Output of a DFT surrogate for known or invented materials (not calculations):

When Rb2Pt(SH)6 [P-3] is calculated with ML-HSE06, the estimated direct band gap is 3.12 eV.